Approximate values from a learned model for materials that may not exist (not calculations)

| formula | symmetry | case | method | remark | result |
|---|---|---|---|---|---|
| amorphous ZrTaYOxNy (Zr:Ta:Y = 62:19:19, O:N = 23:77) | - | - | ML-r2SCAN | a learned potential made the glass | ε(0) 28 |
| amorphous Co₀.₇₅Si₀.₁₂B₀.₁P₀.₀₃ | - | - | ML-r2SCAN | a learned potential made the glass | dens. 7.9 g/cm³ |
| Ti₆Mn₂Al₃B₄ | P6̄2m, #189 | - | ML-r2SCAN | - | bulk modulus K 147 GPa |
| Mg₄Si₆N₁₂S(100) surface | I4̄3m, #217 | - | ML-r2SCAN | - | ionization energy 4.8 eV |
| BaCO₃(001) [Pnma] on an AlInP₂(100) [P4̄m2] [zincblende (110)] substrate | - | - | ML-r2SCAN+rVV10 with HSE06 band edges | - | valence band offset ΔEv (positive if lower in AlInP₂) -2.1 eV |
| RbDyS₂ | R3̄m, #166 | nitrogen substitutional on sulfur (N_S) | ML-r2SCAN+rVV10 with HSE06 band edges | further charges may be stable; 4f levels left out | ε(1−/0) − Ev 0.9 eV |
| ScGeSbO6 | P42nm | at 300 K | ML-r2SCAN | - | κL (isotopically pure) 21 W/m-K |
| YCu₃Te₃ | Pnnm, #58 | iron substitutional on copper (Fe_Cu) | ML-DD-RSH-CAM | further charges may be stable | ε(1−/0) − Ev 1.4 eV |
| LuAgS₂ | P2₁2₁2₁, #19 | temperature: 300 K | ML-r2SCAN | - | κL (isotopically pure) 0.9 W/m-K |
| amorphous SiO₂/HfO₂ stack with an oxide layer whose cations are 75% holmium and 25% dysprosium | - | - | ML-r2SCAN | a learned potential made the glass; this method failed a lab check; the HfO2 is largely crystalline | Vth shift -0.35 V |
| amorphous As34Ge26Se40 | - | - | ML-r2SCAN+D3 | a learned potential made the glass | estimated bandgap energy with band tails omitted 1.4 eV |
| Mg₃O₂S | P6₁, #169 | - | ML-r2SCAN+rVV10 | - | estimated bandgap energy 3.4 eV |
| MoTe₂(0001) [P6₃/mmc] on a BaZnOS(110) [Cmcm] substrate | - | - | ML-r2SCAN+rVV10 with HSE06 band edges | - | valence band offset ΔEv (positive if lower in BaZnOS) -0.1 eV |
| LiAlO₂ | Fd3̄m, #227 | - | ML-r2SCAN+U | - | estimated bandgap energy 7.1 eV |
| Ti₁₄Bi₇Mo₅Se₅₀ | I4mm, #107 | - | ML-r2SCAN+rVV10 | - | enthalpy of formation -0.9 eV atom⁻¹ |
| interface between NiAl(110) and LaOCl(001) (matlockite type) | - | - | ML-r2SCAN+rVV10 with HSE06 band edges | - | Schottky barrier height for electrons 2.3 eV |